Estimates from a network trained on simulations for possibly hypothetical materials.

ML-r2SCAN meta-GGA run on TaC2 [I-4m2, tetragonal] finished: elastic tensor component C12 = 200 GPa
ML-r2SCAN meta-GGA run on LaGa7 [Fm-3m, cubic] finished: elastic tensor component C12 = 47 GPa